NaHg2InF8 (space group #10) by ML-r²SCAN => cohesion energy 3.18 eV atom⁻¹
Y5In4Se (space group #71) by ML-r2SCAN+rVV10 => cohesion energy 4.38 eV atom⁻¹
Ba3Sr4Pr5As3P6 (space group #65) by ML-r2SCAN+rVV10 => cohesion energy 4.65 eV atom⁻¹
Ge4Pt4S7Br8O (space group #164) by ML-r2SCAN+rVV10 => cohesion energy 3.74 eV atom⁻¹
Ge2SiO6 (space group #132) by ML-r²SCAN => cohesion energy 5.36 eV atom⁻¹
Y2Zr3S9 (space group R-3m) by ML-r2SCAN+rVV10 => cohesion energy 5.79 eV atom⁻¹
YTi30C31 (space group #148) by ML-r²SCAN => cohesion energy 7.06 eV atom⁻¹
CaHgTe2 (space group #113) by ML-r²SCAN => cohesion energy 2.79 eV atom⁻¹
ZrMn6Al6 (space group Immm) by ML-r²SCAN => cohesion energy 3.86 eV atom⁻¹
Tl2Cr3S6 (space group #12) by ML-r²SCAN => cohesion energy 3.81 eV atom⁻¹
PuCrAsO (space group #26) by ML-r²SCAN => cohesion energy 4.83 eV atom⁻¹
La4N3 (space group #166) by ML-r²SCAN => cohesion energy 5.64 eV atom⁻¹
Ag3MgF6 (space group Pna21) by ML-r²SCAN => cohesion energy 3.54 eV atom⁻¹
BaZrF6 (space group #148) by ML-r²SCAN => cohesion energy 5.78 eV atom⁻¹
Tm10GaAsSe4S4 (space group #166) by ML-r2SCAN+rVV10 => cohesion energy 5.73 eV atom⁻¹
MnIr3Sb8 (space group P4/mmm) by ML-r²SCAN => cohesion energy 4.02 eV atom⁻¹
GdIr2Al10 (space group #63) by ML-r²SCAN => cohesion energy 4.79 eV atom⁻¹
CrNb5N3 (space group Cm) by ML-r²SCAN => cohesion energy 6.47 eV atom⁻¹
Ba2Ta6O15(TeO3)2 (space group C2/m) by ML-r²SCAN => cohesion energy 6.57 eV atom⁻¹
Sr3Zn3Ga2 (space group #63) by ML-r²SCAN => cohesion energy 2.28 eV atom⁻¹
O28H14I2N4Ge12 (space group P-1) by ML-r2SCAN+rVV10 => cohesion energy 4.33 eV atom⁻¹
BaPd2F11 (space group #140) by ML-r²SCAN => cohesion energy 3.34 eV atom⁻¹
LiSc3SiC2O11 (space group C2/m) by ML-r²SCAN => cohesion energy 6.38 eV atom⁻¹
NaRbAl2O4 (space group #72) by ML-r²SCAN => cohesion energy 5.28 eV atom⁻¹
YCuBr5 (space group #15) by ML-r2SCAN+rVV10 => cohesion energy 3.55 eV atom⁻¹
Nb2PdIn (space group #51) by ML-r²SCAN => cohesion energy 5.12 eV atom⁻¹
Ba3CsO5 (space group P-1) by ML-r2SCAN+rVV10 => cohesion energy 4.58 eV atom⁻¹
Ta2MnCoIr2Al2 (space group #115) by ML-r²SCAN => cohesion energy 6.32 eV atom⁻¹
Mo2Ni (space group P-3m1) by ML-r2SCAN+rVV10 => cohesion energy 5.54 eV atom⁻¹
Mg3Ta6Si3N11 (space group #156) by ML-r²SCAN => cohesion energy 6.49 eV atom⁻¹
Hf4Co10Si11 (space group P2/m) by ML-r²SCAN => cohesion energy 5.59 eV atom⁻¹
CaBaNi10 (space group #47) by ML-r²SCAN => cohesion energy 4.22 eV atom⁻¹